# Estimates from a network trained on simulations for known or invented materials (not simulated directly)

ML-DFT (r2SCAN) gives Y3Sc(OH)12 (space group Pm, no. 6) an electron effective mass of 0.68 electron masses.

ML-DFT (r2SCAN) predicts that CaMgAs2O7 (space group P-1, no. 2) has an electron effective mass of 0.48 electron masses.

ML-r2SCAN+rVV10 predicts that KTlCdBr4 (space group P21) has an electron effective mass of 0.90 electron masses.

ML-DFT (r2SCAN) predicts that CeIrH6 (space group R-3m) has an electron effective mass of 20.1 electron masses.